At the ML-r2SCAN+rVV10 level, Au(111) on Al2SiO5(001) (andalusite structure) (remark: this method failed a lab check) shows a work of separation of 0.7 J/m².